Machine-learning estimates, not calculations

## Ag(100) (Fm-3m)/PdCu$_3$(111) (Pm-3m)
estimated r²SCAN+rVV10 results
work of separation: 2.62 J/m²